Machine-learning estimates, not calculations

estimated r2SCAN+rVV10 gives the tetragonal pentamolybdenum trisilicide (110)/wurtzite-derived Zn₂PN₃(100) interface (remark: this method failed a lab check: work of separation) an ideal work of separation (W_sep) of 1.94 J m-2.

estimated r2SCAN+rVV10 predicts that the tetragonal tellurium dioxide (101)/trigonal SrMg₂Sb₂(101̄1) interface has an ideal work of separation (W_sep) of 0.92 J m-2.

estimated r2SCAN+rVV10 gives the Ga-terminated Ti₂GaC(0001) (211 MAX type)–cadmium(0001) interface (remark: this method has passed no lab check, and failed one on pairs that react) a separation work of 1.46 J m-2.

estimated r2SCAN+rVV10 predicts that the CaCu5-type YCo₅(112̄1)/C15 PrMg₂(110) interface has an ideal work of separation (W_sep) of 3.05 J m-2.

estimated r2SCAN+rVV10 predicts that the cadmium fluoride (111) (fluorite type)–sodium(110) interface (remark: this method failed a lab check: a work of adhesion's change between two substrates) has a separation work of 2.17 J m-2.

estimated r2SCAN+rVV10 gives Pm-3n Nb3Pt(111) on Fm-3m Cu(111) an ideal work of separation (W_sep) of 3.49 J m-2.

estimated r2SCAN+rVV10 predicts that the cementite-type Cr₃C(010)/hexagonal LaZn₅(112̄1) interface has an ideal work of separation (W_sep) of 4.1 J m-2.

estimated r2SCAN+rVV10 gives the trigonal hafnium ditelluride (0001)/hexagonal technetium(0001) interface an ideal work of separation (W_sep) of 1.37 J m-2.